Machine-learning estimates for possibly hypothetical materials (not simulated directly).

When the lanthanum gold arsenide LaAu₂As₂ (Cmcm) is calculated with ML-r²SCAN, the predicted band gap is 0.00 eV.
We ran ML-r2SCAN+rVV10 on Pmmn Cu3Al(001) on F-43m BeSe(110) (remark: this method failed a lab check) and found that its work of separation is 0.68 J/m2.
When Rb₃SrTiRePtO₁₁ (P-31c) is calculated with ML-HSE06, the predicted band gap is 1.66 eV.
We ran ML-r2SCAN+U on La₂TbLu₂Ti₃Bi₄O₁₈ (Cmc2₁) and found that its effective mass of a hole (m*h) is 13.4 m₀.
When a cubic ZrO₂(110)/orthorhombic Sb₂Se₃(100) stack is calculated with ML-r2SCAN+rVV10 (remark: this method failed a lab check), the work of separation is 0.51 J/m2.
We ran ML-r2SCAN+rVV10 on the W-Sn-Bi compound W₂₃Sn₃Bi₃ (Pma2) and found that its elastic shear modulus is 69 GPa.
When the potassium zinc aluminum antimonide KZnAl₃Sb₄ (P3m1) is calculated with ML-PBEsol, the bulk modulus B0 is 38.6 GPa.
When TiCu on AlGaAs2(001) is calculated with ML-r²SCAN, the interfacial energy is -0.03 J/m2.
We ran ML-r2SCAN on a learned potential's paths on magnesium interstitial migration in chalcopyrite MgGeP₂ (ion charge: 2, path: the easiest) and found that its migration energy barrier is 0.44 eV.
When amorphous Si43Y37B10Ni10 oxynitride with 35% N is calculated with ML-r2SCAN with HSE06's shift (remark: a learned potential made the glass; this method failed a lab check), the predicted Tauc-plot optical bandgap is 4.11 eV.
We ran ML-r2SCAN+rVV10 on CuCdBeScTe₄ (I-4) and found that its bulk modulus B0 is 49.8 GPa.
We ran ML-r2SCAN+rVV10 on amorphous Lu73Y27 oxide (remark: a learned potential made the glass) and found that its density (d) is 8.15 g/cm³.